Estimated by a model fitted to DFT

estimated r2SCAN+rVV10 run on Nb₃Se₄ (101̄0)/PdCoO₂ (011̄2) junction finished: work per unit area to separate the interface into two free surfaces = 1.44 J/m2
estimated r2SCAN+rVV10 run on Ti₃Al (0001)/NbTe₂ (201̄) junction finished: work per unit area to separate the interface into two free surfaces = 1.82 J/m2
estimated r2SCAN+rVV10 run on Ag (001) in contact with RuO₂ (110) (remark: this method has passed no lab check, and failed one on pairs that react) finished: reversible work per unit area to separate the interface into two free surfaces = 1.53 J/m2
estimated r2SCAN+rVV10 run on P-3m1 MgAl2C2(0001) on P63mc ZnO(11-20) finished: work per unit area to separate the interface into two free surfaces = 1.87 J/m2
estimated r2SCAN+rVV10 run on ZrS (001)/Ir (111) junction finished: work per unit area to separate the interface into two free surfaces = 2.95 J/m2
estimated r2SCAN+rVV10 run on ZrRh₃ (100)/W₂B (001) junction finished: work per unit area to separate the interface into two free surfaces = 6.5 J/m2
estimated r2SCAN+rVV10 run on CuInS₂ (101)/BaMgF₄ (010) junction finished: work per unit area to separate the interface into two free surfaces = 0.31 J/m2
estimated r2SCAN+rVV10 run on ThRh₃ (110)/CuGaS₂ (101) junction (remark: this method failed a lab check: work of separation) finished: work per unit area to separate the interface into two free surfaces = 2.33 J/m2
estimated r2SCAN+rVV10 run on Hf₃Si₂ (110)/PdTe₂ (0001) junction finished: work per unit area to separate the interface into two free surfaces = 2.81 J/m2
estimated r2SCAN+rVV10 run on Im-3m Na(110) on Fdd2 Y3Ge5(001) finished: work per unit area to separate the interface into two free surfaces = 1.01 J/m2
estimated r2SCAN+rVV10 run on Fe₃O₄ (100)/YCuO₂ (112̄0) junction (remark: this method failed a lab check: work of separation) finished: work per unit area to separate the interface into two free surfaces = 1.78 J/m2
estimated r2SCAN+rVV10 run on Pt₃Te₄ (0001)/Na₂O (111) junction (remark: this method failed a lab check: work of separation) finished: work per unit area to separate the interface into two free surfaces = 0.49 J/m2
estimated r2SCAN+rVV10 run on TaN (101̄0) (P6̄m2)/V₂AlC (0001) junction finished: work per unit area to separate the interface into two free surfaces = 4.68 J/m2
estimated r2SCAN+rVV10 run on Cu₃Al (100)/Cu₂ZnGeSe₄ (101) junction (remark: this method failed a lab check: work of separation) finished: work per unit area to separate the interface into two free surfaces = 1.53 J/m2
estimated r2SCAN+rVV10 run on ScRh₃ (111)/PbI₂ (0001) [4H polytype] junction (remark: this method failed a lab check: work of separation) finished: work per unit area to separate the interface into two free surfaces = 0.68 J/m2
estimated r2SCAN+rVV10 run on AlSb (110)/Zn₂V₂O₇ (110) junction finished: work per unit area to separate the interface into two free surfaces = 1.01 J/m2
estimated r2SCAN+rVV10 run on F-43m BAs(111)A on R-3m NaYS2(0001) finished: work per unit area to separate the interface into two free surfaces = 0.34 J/m2
estimated r2SCAN+rVV10 run on R-3m PdCoO2(01-12) on Fm-3m Au(100) finished: work per unit area to separate the interface into two free surfaces = 1.61 J/m2
estimated r2SCAN+rVV10 run on Ru₂Si (100)/Mg (0001) junction finished: work per unit area to separate the interface into two free surfaces = 3.33 J/m2
estimated r2SCAN+rVV10 run on SrZn₂P₂ (101̄1)/NaCl (100) junction finished: work per unit area to separate the interface into two free surfaces = 0.46 J/m2
estimated r2SCAN+rVV10 run on Zr₂Si (211)/Nb (110) junction finished: work per unit area to separate the interface into two free surfaces = 4.13 J/m2
estimated r2SCAN+rVV10 run on cubic ZrO₂ (110)/RbCl (100) junction finished: work per unit area to separate the interface into two free surfaces = 0.42 J/m2
estimated r2SCAN+rVV10 run on BaCu₂O₂ (101)/NiO (100) junction finished: work per unit area to separate the interface into two free surfaces = 0.87 J/m2
estimated r2SCAN+rVV10 run on Fe₄N (110)/Sb₂Te (0001) junction finished: work per unit area to separate the interface into two free surfaces = 1.91 J/m2
estimated r2SCAN+rVV10 run on LiZn (110)/Cu₃TaS₄ (110) junction (remark: this method failed a lab check: work of separation) finished: work per unit area to separate the interface into two free surfaces = 1.18 J/m2
estimated r2SCAN+rVV10 run on InP (110)/CoCr₂O₄ (110) junction finished: work per unit area to separate the interface into two free surfaces = 1.22 J/m2
estimated r2SCAN+rVV10 run on Pm-3m MgPd(100) on F-43m InAs(100) (remark: this method failed a lab check: work of separation) finished: work per unit area to separate the interface into two free surfaces = 2.5 J/m2
estimated r2SCAN+rVV10 run on Pm-3m RbCaF3(100) on Cmce Ba2PdF6(100) finished: work per unit area to separate the interface into two free surfaces = 0.89 J/m2
estimated r2SCAN+rVV10 run on TaC (100)/PrBr₃ (112̄0) junction (remark: this method failed a lab check: work of separation) finished: work per unit area to separate the interface into two free surfaces = 0.4 J/m2
estimated r2SCAN+rVV10 run on LiPd (101̄0)/Ba₅Nb₄O₁₅ (0001) junction (remark: this method failed a lab check: work of separation) finished: work per unit area to separate the interface into two free surfaces = 1.33 J/m2
estimated r2SCAN+rVV10 run on Ti₅Si₃ (101̄0)/Cu₃Al (100) junction finished: work per unit area to separate the interface into two free surfaces = 3.45 J/m2
estimated r2SCAN+rVV10 run on CaMg₂Bi₂ (0001)/Ca₅P₃O₁₂F (0001) junction finished: work per unit area to separate the interface into two free surfaces = 0.95 J/m2